Estimated by a model fitted to DFT

β-Ga2O3 (C2/m), B on Ga's site next to interstitial O by ML-estimated HSE (remark: shallow levels aren't counted) → (0/2-) CTL above the VBM 3.37 eV
4H-SiC, complex formed by C-site Te and C-site N by estimated HSE (remark: shallow levels aren't counted) → (+/0) CTL above the VBM 3.01 eV
α-quartz SiO₂ (P3₂21), complex formed by Si-site Y and Si-site Be by estimated HSE (remark: shallow levels aren't counted) → (-/2-) CTL above the VBM 3.73 eV
diamond cubic Si (Fd-3m), Mg on Si's site next to interstitial Cu by surrogate HSE (remark: shallow levels aren't counted) → (+/0) CTL above the VBM 0.21 eV
monoclinic HfO2 (P21/c), Lu on Hf's site next to Sn on Hf's site by ML-HSE (remark: shallow levels aren't counted) → (-/3-) CTL above the VBM 4.73 eV
GaN, complex formed by O in an interstitial position and Ga-site B by ML-estimated HSE (remark: shallow levels aren't counted) → (2+/+) CTL above the VBM 0.17 eV
ZnGaInO₄ (P2/m), complex formed by O-site Se and O-site S, compositionally ordered alloy by ML-estimated HSE (remark: shallow levels aren't counted) → (2+/0) CTL above the VBM 1.38 eV
quartz-type GeO₂, complex formed by Cu in an interstitial position and O-site Cl by ML-estimated HSE (remark: shallow levels aren't counted) → (2+/0) CTL above the VBM 3.62 eV
ZrHfO₄ (Pc), complex formed by Hf-site W and Zr-site Li, compositionally ordered alloy by estimated HSE (remark: shallow levels aren't counted) → (+/-) CTL above the VBM 1.29 eV
Ge, complex formed by Li in an interstitial position and Sb at a substitutional site by ML-HSE (remark: shallow levels aren't counted) → (2+/0) CTL above the VBM 0.64 eV
cubic diamond (C), complex formed by S at a substitutional site and Ag at a substitutional site by ML-predicted HSE (remark: shallow levels aren't counted) → (0/-) CTL above the VBM 2.86 eV
bixbyite In2O3 (Ia-3), W on In's site next to interstitial Cl by estimated HSE (remark: shallow levels aren't counted) → (4+/3+) CTL above the VBM 2.12 eV
AlN, complex formed by Al-site Zn and Al-site Fe by ML-estimated HSE (remark: shallow levels aren't counted) → (+/0) CTL above the VBM 0.23 eV
rutile TiO₂ (P4₂/mnm), complex formed by Ti-site Si and Ti-site Na by estimated HSE (remark: shallow levels aren't counted) → (-/3-) CTL above the VBM 0.93 eV
zircon-type HfSiO₄, complex formed by the O vacancy and Hf-site In by ML-HSE (remark: shallow levels aren't counted) → (+/-) CTL above the VBM 3.51 eV
m-ZrO₂, complex formed by H in an interstitial position and Zr-site W by surrogate HSE (remark: shallow levels aren't counted) → (0/-) CTL above the VBM 4.4 eV